# Learned estimates of DFT results

monoclinic YNi5Ru6 [C2/m] was studied in ML-DFT (r2SCAN), where its atomisation energy per atom equals 5.38 eV/atom.

Within ML-DFT (r2SCAN), monoclinic Ce3CuSi2Te8I2 [P2_1/m] is found to have an atomisation energy per atom of 3.87 eV/atom.

cubic LaYBaAl [F-43m] was studied in ML-DFT (r2SCAN), where its atomisation energy per atom equals 3.50 eV/atom.

Within ML-DFT (r2SCAN), triclinic SrCaAl2CuGe3O12 [P-1] is found to have an atomisation energy per atom of 5.44 eV/atom.

NbGa [Pmmm] was studied in ML-DFT (r2SCAN), where its atomisation energy per atom equals 5.00 eV/atom.

tetragonal Sr2Mg10In6Ni3Au [P-4] was studied in ML-DFT (r2SCAN), where its atomisation energy per atom equals 2.62 eV/atom.

Within ML-r²SCAN+rVV10, rhombohedral Rb3Zn2US6 [R-3] is found to have an atomisation energy per atom of 3.91 eV/atom.

Within ML-DFT (r2SCAN), tetragonal PbGe3 [P-4m2] is found to have an atomisation energy per atom of 3.39 eV/atom.

orthorhombic NbAlSc2Te [C222_1] was studied in ML-r²SCAN+rVV10, where its atomisation energy per atom equals 4.93 eV/atom.

orthorhombic Ba3Pt4P4 [Immm] was studied in ML-DFT (r2SCAN), where its atomisation energy per atom equals 4.89 eV/atom.

Within ML-DFT (r2SCAN), tetragonal LaCo2Ga2 [I4/mmm] is found to have an atomisation energy per atom of 4.13 eV/atom.

cubic Fr2LuAgF6 [Fm-3m] was studied in ML-DFT (r2SCAN), where its atomisation energy per atom equals 4.60 eV/atom.

triclinic Np2YAg2 [P1] was studied in ML-DFT (r2SCAN), where its atomisation energy per atom equals 3.86 eV/atom.

Within ML-r²SCAN+rVV10, cubic KGeO(OH)3 [P2_13] is found to have an atomisation energy per atom of 4.17 eV/atom.

orthorhombic Y5Ag2Ga2 [Cmce] was studied in ML-DFT (r2SCAN), where its atomisation energy per atom equals 4.01 eV/atom.

monoclinic PdCl2 [P2_1/c] was studied in ML-r²SCAN+rVV10, where its atomisation energy per atom equals 3.08 eV/atom.